Estimates, from a fitted model

For each compound: ML-estimated shear modulus [GPa]; ML-estimated compression modulus [gigapascals]
K2Cu2BSF13 is 9.1 18.6
MoCoTi is 74 204
Hf0.6Zr0.4N0.935 is 163 246
AlRh2C is 89 225
Si0.75Pd0.25 is 53 126
Cu6Al5 is 59 119
PdTiTm (P4/nmm, #129) is 33.1 100
V2Fe4O9 is 52 149
MoV is 74 218
V2Si is 107 187
CdTiNi2Sb2 is 46.3 99
AlV3Fe3B6Pt6 is 97 266
IrZr7 is 33.9 106
MgH2S5W is 10.9 17.1
K3NdCoBO6 is 27.1 66
Be0.9Au0.1 (P6_3/mmc, #194) is 108 127
Eu0.48La0.52FeAs2 is 44.1 73
YAu0.4Pd1.6Zn3 is 47.3 114